Sr3B2S6 (C2/m, no. 12) by ML-r²SCAN + spin-orbit coupling → conduction-band spin splitting 0.0 meV
ThTi3Te15SO (P63/mmc, no. 194) by ML-r²SCAN+rVV10 → speed of sound (transverse waves) 1.58 km/s
Ca2SiO4 (I4/mmm), interstitial Co by ML-r²SCAN, against HSE06's band edges → deepest defect level measured from the nearest band edge 2.63 eV
YCo2Cu2 (P-3m1, no. 164) by ML-r²SCAN → interband ε2 at 1.25 eV 31.3